At the ML-r²SCAN level, ThTc12 intermetallic in I-4m2 shows a Young's modulus E of 142 GPa.

According to ML-r²SCAN, Sr3Ni2ZnSn3 intermetallic in P-62m has a density ρ of 6.0 g cm⁻³.

According to ML-r²SCAN, Sn3Ti13C6S5 in P-6m2 has a stiffness coefficient c33 of 271 GPa.

According to ML-r²SCAN, CaNiBi2 intermetallic in Cmcm has a net spin moment of 0.00 μ_B/atom.

According to ML-GW (G₀W₀@r2SCAN), the calcium zirconium oxide Ca2Zr3O8 in C2/m has a predicted Eg (with SOC) of 6.3 eV.

At the ML-r2SCAN+rVV10 with HSE06 band edges level, MoP2(010) deposited on MgS(100) (remark: this method failed a lab check) shows a p-type SBH of 1.6 eV.

At the ML-r2SCAN shifted to the HSE06 gap level, the calcium tungsten oxide Ca2WO5 in C2/c shows an optical absorption edge at 1 μm⁻¹ (direct transitions only) of 4.5 eV.

According to ML-r²SCAN, the aluminum niobium oxide AlNbO4 in Pnc2 has a hole polaron effective mass of 6 mₑ.

At the ML-r²SCAN level, Ge3B7As3N7 in P3 shows a density ρ of 3.4 g cm⁻³.

At the ML-r²SCAN level, the lead cadmium selenide Pb3CdSe4 in Cmmm shows an electronic DOS at the Fermi energy of 0.008 per eV per atom.

At the ML-r²SCAN level, Cu5Al2LiSr2S8 in P1 shows a stiffness coefficient c12 of 41 GPa.

At the ML-r²SCAN level, Ga12In24ZnY9Sb2 in P3m1 shows a CIELAB lightness of 86.